Estimates, from a fitted model

Columns: ML-estimated characteristic Debye temperature [K]; ML-estimated Young modulus [GPa]; ML-estimated enthalpy of formation [eV/atom]; ML-estimated volume per atom [Å³]; ML-estimated melting point [kelvin]
Ni3Si6Sm is 503 210 -0.53 14.6 1564
La2Ir2O7 is 391 180 -2.3 12.7 1832
HfPt2Ga is 204 120 -1.0 16.4 1805
Ca3Li2V2Br4O7 is 284 47 -2.6 17.8 1132
Tb2Ni1.97Cu0.03Al is 276 100 -0.51 19.0 1329
Na3H6Ir is 332 46 -0.38 11.6 817
KTe3CuTi is 169 39 -0.77 28 1080
Sr3.9Dy0.1Bi3 is 154 42 -1.0 37 1589
tetragonal Al2Ru0.2Ni0.8 (space group I4/mmm) is 524 190 -0.51 14.0 1454
Na0.12Ca0.88Cu3Ru4O12 is 514 210 -1.3 10.2 1515
NbFeP is 556 350 -0.8 12.9 2088
YbNi2Pb is 189 80 -0.34 16.9 1350
Ni1.25Si0.95Mg0.05 (space group P213) is 474 200 -0.49 11.9 1466
SnSbHO4 is 296 69 -1.6 13.0 990
Co0.39Fe0.61In2S4 is 274 67 -0.68 22 1311
CeGe3Mo is 264 150 -0.57 19.1 1569
SrSnP3 is 287 73 -0.61 24 1148
Cs3CoH5 (space group P4/mbm) is 147 18 -0.25 23 643
La4Ga5Br2 is 261 90 -1.1 25 1438
Cs3Mg2SbO6 is 286 71 -2.2 17.9 1501
Ni0.79Co0.21S2 is 435 140 -0.43 15.3 1191
BaTl2GeSe4 is 148 31 -0.9 30 1066
CsMgAuF6 is 224 44 -2.4 16.5 842
LaSi4As12 is 285 75 -0.28 22 1113